Approximate values: calculated results with some random noise added.

The predicted complex binding energy (positive means attraction) for Fermi level at the conduction band minimum for the N–vacancy complex (N_O–V_O) in zircon-type HfSiO₄ (remark: some electrons of v_O(-3) may be the host's own), using approximate HSE06 hybrid DFT, is -1.11 eV.
Going by approximate HSE06 hybrid DFT, the complex binding energy (positive means attraction) for Fermi level at the valence band maximum for N on O's site next to Si on Zn's site in wurtzite ZnO (P63mc) (remark: the host may rearrange around N_O(+3)) should be about -1.08 eV.
Approximate HSE06 hybrid DFT complex binding energy (positive means attraction) for Cu_Zn× + V_O•• -> (Cu_Zn–V_O)•• for Cu on Zn's site next to a vacancy of O in wurtzite ZnO (P63mc): 0.99 eV.
In the approximate HSE06 hybrid DFT description of Mg on Ti's site next to Na on Sr's site in tetragonal SrTiO3 (I4/mcm) (remark: sensitive to the host's soft mode; the perfect host can distort, which the reference lacks; the host may rearrange around Mg_Ti–Na_Sr(0); the host may rearrange around Mg_Ti(0)), the complex binding energy (positive means attraction) for Fermi level at the host's own trapped hole's level is about 1.09 eV.
In this work, the complex binding energy (positive means attraction) for N_O•• + N_O•••• -> (N_O–N_O)•••••• for the N–N complex (N_O–N_O) in m-ZrO₂ (remark: N_O–N_O(+6) may not be converged) at the approximate HSE06 hybrid DFT level is 1.8 eV.
The approximate PBE0 number for the complex binding energy (positive means attraction) for Nᵢ× + Nᵢ× -> (Nᵢ–Nᵢ)× of the N–N complex (Nᵢ–Nᵢ) in AlN is about 1.62 eV.
Method: approximate HSE06 hybrid DFT; property: complex binding energy (positive means attraction) for La_Zr× + V_O•• -> (La_Zr–V_O)••; structure: the La–vacancy complex (La_Zr–V_O) in HfZrO₄ (Pc, No. 7, ordered alloy phase); value: about 1.15 eV.
For the Ge–N complex (Ge_In–N_O) in bixbyite In₂O₃, the complex binding energy (positive means attraction) for Ge_In• + N_O′ -> (Ge_In–N_O)× expected from approximate HSE06 hybrid DFT is about 0.8 eV.
If approximate r2SCAN meta-GGA is used for the Mg–vacancy complex (Mg_Ti–V_O) in anatase TiO₂ (I4₁/amd, No. 141) (remark: Mg_Ti–v_O(+2) is lower with its parts further apart; the host may rearrange around Mg_Ti–v_O(+2)), the resulting complex binding energy (positive means attraction) for Mg_Ti× + V_O•• -> (Mg_Ti–V_O)•• is 0.4 eV.
Question: For the B–B complex (B_C–B_C) in zincblende SiC, what is the complex binding energy (positive means attraction) for B_C× + B_C× -> (B_C–B_C)× in approximate r2SCAN meta-GGA? Answer: 0.8 eV.
